Machine-learning estimates, not calculations

According to surrogate r²SCAN+rVV10, C2/m Sb2AsS2(20-1) covered by Pm-3m LaMg(110) (remark: this method failed a lab check: work of separation) has a W_sep of 1.57 J m-2.
According to surrogate r²SCAN+rVV10, Pm-3m K3AuO(100) covered by P6/mmm HfB2(11-20) (remark: this method failed a lab check: work of separation) has a W_sep of 1.1 J m-2.
At the surrogate r²SCAN+rVV10 level, P-4m2 AlInP2(100) [zincblende (110)] on I4/mmm Dy2O2Te(103) shows a W_sep of 1.01 J m-2.
At the surrogate r²SCAN+rVV10 level, Pnnm RuP2(010) covered by I-42d CuAlS2(101) shows a W_sep of 0.99 J m-2.
According to surrogate r²SCAN+rVV10, P63/mmc Cd(10-10) on P-62m TaN(11-20) has a W_sep of 1.19 J m-2.
According to surrogate r²SCAN+rVV10, a TiAl(101) coating on Zr-terminated SrZrO3(010) (orthorhombic perovskite structure) (remark: this method failed a lab check: a work of adhesion's change between two substrates) has a W_sep of 1.56 J m-2.
At the surrogate r²SCAN+rVV10 level, F-43m CdTe(100) covered by Pm-3m YPt3(100) (remark: this method failed a lab check: work of separation) shows a W_sep of 2.14 J m-2.
At the surrogate r²SCAN+rVV10 level, Pm-3m LaPb3(110) covered by P21/m Nb2Se3(10-1) shows a W_sep of 1.03 J m-2.
At the surrogate r²SCAN+rVV10 level, Fm-3m CdF2(110) covered by Ama2 Sr2SnS4(100) shows a W_sep of 0.87 J m-2.
At the surrogate r²SCAN+rVV10 level, Fm-3m Al(100) covered by Pmn21 TaIrTe4(001) shows a W_sep of 0.47 J m-2.
At the surrogate r²SCAN+rVV10 level, Fm-3m Pb(100) on Fm-3m RbF(100) (remark: this method failed a lab check: work of separation) shows a W_sep of 0.23 J m-2.
At the surrogate r²SCAN+rVV10 level, Pm-3m TbHg(100) covered by Fd-3m NdMg2(111) shows a W_sep of 2.34 J m-2.
At the surrogate r²SCAN+rVV10 level, Fm-3m Na2Se(110) covered by P6/mmm AlB2(0001) (remark: this method failed a lab check: work of separation) shows a W_sep of 0.71 J m-2.
At the surrogate r²SCAN+rVV10 level, I4/m Ti5Se4(110) on R32 Ni3S2(10-11) shows a W_sep of 1.02 J m-2.
At the surrogate r²SCAN+rVV10 level, R-3m Ti5Al2C3(0001) covered by Pm-3m LuMg(110) shows a W_sep of 2.94 J m-2.
At the surrogate r²SCAN+rVV10 level, P63/mmc Sc2O2S(0001) covered by I41md NbP(101) (remark: this method failed a lab check: work of separation) shows a W_sep of 0.99 J m-2.
At the surrogate r²SCAN+rVV10 level, Pbca ZnAs(001) covered by Pm-3m YbIn(100) (remark: this method failed a lab check: work of separation) shows a W_sep of 1.64 J m-2.
According to surrogate r²SCAN+rVV10, I-42d CuPN2(110) covered by P213 PdGa(100) (remark: this method failed a lab check: work of separation) has a W_sep of 1.65 J m-2.
At the surrogate r²SCAN+rVV10 level, Fm-3m Rh(111) on P4/mmm TaRu(101) shows a W_sep of 5.82 J m-2.
At the surrogate r²SCAN+rVV10 level, I4/mmm Ba3In2O6(001) covered by I4/mcm Mo5Si3(100) (remark: this method failed a lab check: work of separation) shows a W_sep of 2.39 J m-2.
According to surrogate r²SCAN+rVV10, P63/mmc Ti2GaC(0001) on Pnma PtSi(100) has a W_sep of 4.48 J m-2.
According to surrogate r²SCAN+rVV10, CuZn(110) on SrSnO3(001) (orthorhombic perovskite structure) (remark: this method failed a lab check: a work of adhesion's change between two substrates) has a W_sep of 1.31 J m-2.
According to surrogate r²SCAN+rVV10, P63/mmc Co(0001) on Fddd BaAu2P4(011) (remark: this method failed a lab check: work of separation) has a W_sep of 2.09 J m-2.
At the surrogate r²SCAN+rVV10 level, Pmn21 Cu2ZnSiS4(010) covered by P4/mmm CuAu(101) (remark: this method failed a lab check: work of separation) shows a W_sep of 0.91 J m-2.
At the surrogate r²SCAN+rVV10 level, Pm-3m YPt3(100) covered by P4/mmm TaRu(101) shows a W_sep of 4.97 J m-2.
At the surrogate r²SCAN+rVV10 level, P-3m1 Mg3Sb2(0001) covered by P4/mmm CoPt(101) (remark: this method failed a lab check: work of separation) shows a W_sep of 1.91 J m-2.
According to surrogate r²SCAN+rVV10, P4/nmm LaOCl(001) covered by Im-3m Nb(110) (remark: this method failed a lab check: work of separation) has a W_sep of 0.73 J m-2.
At the surrogate r²SCAN+rVV10 level, Pmc21 AlInN2(010) [wurtzite (10-10)] covered by I4/mcm Mo5Si3(101) (remark: this method failed a lab check: work of separation) shows a W_sep of 2.97 J m-2.
According to surrogate r²SCAN+rVV10, C2/m In2Ge2O7(111) covered by I41md NbAs(001) (remark: this method failed a lab check: work of separation) has a W_sep of 3.12 J m-2.
According to surrogate r²SCAN+rVV10, Pm-3m ZrIr3(111) covered by Fd-3m ZrMo2(111) has a W_sep of 5.67 J m-2.
According to surrogate r²SCAN+rVV10, Fm-3m ScAs(100) covered by Pnnm CrB4(101) has a W_sep of 2.06 J m-2.
According to surrogate r²SCAN+rVV10, C2/c LaNbO4(010) covered by P42/mnm Ti2N(110) (remark: this method failed a lab check: work of separation) has a W_sep of 1.88 J m-2.